Surrogate-model predictions

R3m NiS(02-21) on Pm-3m CoAl(111) / estimated r2SCAN+rVV10 / work of separation 3.28 J m-2